Zr2S3 in Fddd, #70 by ML-r2SCAN+rVV10 => plasma frequency 3.86 eV
glassy Ge–Sb–Te (27 at.% Ge, 35 at.% Sb and 38 at.% Te) by ML-r2SCAN+D3 (remark: a learned potential made the glass) => formation energy 0.05 eV/atom
PtSr3 in Cmcm, #63 by ML-r2SCAN meta-GGA => resistivity at 300 K 32.0 μΩ cm
a-SiO2 with a largely disordered Tl3Zr overlayer by ML-r2SCAN meta-GGA (remark: a learned potential made the glass; this method failed a lab check) => effective work function 3.76 eV
antimony selenide (100) covered by Pt6Si5(001) by ML-r2SCAN+rVV10 with HSE06 band edges (remark: this method failed a lab check) => electron barrier 0.59 eV
KAgCdO2 in P2/c by ML-r2SCAN+rVV10 => hole mass 1.47 m_e
Sc3BiGe12Se18 in R-3, #148 by ML-r2SCAN+rVV10 => bulk modulus 40.3 GPa
Pd9AgGaTi7 in R3m, #160 by ML-r2SCAN meta-GGA => bulk modulus 158 GPa
LaAlO3/K0.5Ag0.5TaO3 on Sr0.5Pb0.5TiO3(001) by an ML model of a dielectric-dependent hybrid + SOC (remark: this method failed a lab check) => electron barrier from the first layer into the second -1.67 eV
(100) Fe8V4La surface in I4/mmm, #139 by ML-r2SCAN meta-GGA => surface energy 2.07 J/m²
BeZn3S4 in P3_121, #152, temperature: 300 by ML-r2SCAN meta-GGA => mean lattice thermal conductivity with one isotope of each element at 300 K by the Boltzmann equation in r2SCAN 13.2 W/(m K)
glassy Si-Y-O-N (cation ratio Si:Y = 95:5, N/(N+O) = 0.36) by an ML model of a learned potential => density 2.73 g/cm³
Mg2Ca4Sr3O9 in C2/m, #12 by ML-PBE0 => static permittivity 20.3
Cd4InGa7O16 in P3 by ML-HSE06 with spin-orbit coupling where it matters, over all directions => mean electron mass 0.241 electron masses
CrAlO3 in Pnma by ML-HSE06 hybrid DFT => static permittivity 12.3
ordered Sb2Se1.5S1.5 in Pmc2_1, #26, Mg at an interstitial site (Mg_i) by an ML model of the study of a defect (r2SCAN+rVV10, against HSE06's band edges) (remark: further charges may be stable) => defect's formation energy in mid-gap, under the growth that favours it 0.93 eV
Lu2B4O9 in C2 by ML-HSE06 hybrid DFT (remark: without LO-TO splitting) => top optical phonon 1399 cm⁻¹
ULa3Li4S8 in R-3m, #166 by ML-r2SCAN meta-GGA => hole mass 8.0 m_e
HfEuGe2O7 in C2, #5 by ML-r2SCAN meta-GGA => estimated band gap 0.08 eV
CaPtO3(110)/silica(001) (P4_12_12) stack by ML-r2SCAN+rVV10 (remark: this method failed a lab check) => work of separation 2.62 J/m²
(Mg,V)Ox-inserted amorphous SiO2/HfO2 (inserted cations: 50% Mg, 50% V) by ML-r2SCAN meta-GGA (remark: a learned potential made the glass; this method failed a lab check; the HfO2 is largely crystalline) => threshold shift -0.202 V
LaRuGa in P4/nmm by ML-GGA-PBEsol => resistivity at 300 K 67 μΩ cm
(100) HfCuBa2S5 surface in Cmc2_1, #36 by ML-r2SCAN+rVV10 => surface energy 0.69 J/m²
Al2DyPBr6 in P-1, #2 by ML-r2SCAN meta-GGA => electronic permittivity 3.54
gallium phosphide (110) on a HgCdTe2(001) [zincblende (100)] substrate by ML-r2SCAN+rVV10 with HSE06 band edges => valence offset (film less substrate) -0.42 eV
Pd2La2O7 in Fd-3m, #227 by ML-r2SCAN meta-GGA => electronic permittivity by r2SCAN 8.6
NbAg3Te2S2 in Cmm2, #35 by ML-r2SCAN meta-GGA => bulk modulus 21.0 GPa
interface between potassium(110) and yttrium disilicate (110) (thortveitite structure) by ML-r2SCAN+rVV10 (remark: this method failed a lab check) => work of separation 0.43 J/m²
(111) Ta2Ti surface in Fd-3m, #227 by ML-RPBE => adsorption energy of H by RPBE -0.91 eV
RhCaRbCl6 in F-43m, #216 by ML-r2SCAN meta-GGA => energy of formation -1.81 eV per atom
AlV2O6 in Cm by ML-r2SCAN+U => mean electron mass 5.2 electron masses
ScAuBaS3 in Pnma, #62 by ML-r2SCAN+rVV10 => hole mass 0.76 m_e